# Neural-network predictions for materials that may not exist (not simulated directly)

Task: estimate the ML-r2SCAN with HSE06 band edges result for Pt2Ga3 on Si(111), with In segregated at the interface (remark: this method failed a lab check).
Answer: Φ_Bn 0.7 eV

Q: What does ML-r2SCAN give for the (01-18) surface plane of CaNi (R-3m)?
A: The electron work function is 2.8 eV.

Task: estimate the ML-r2SCAN result for Hf10N3P9Sc2 (Cm).
Answer: estimated band gap 0.0 eV

Task: estimate the ML-r2SCAN result for non-crystalline Te–In–Ga–O (20.1 at.% Te, 11.9 at.% In, 4 at.% Ga and 64 at.% O) (remark: a learned potential made the glass).
Answer: zero-frequency dielectric constant 17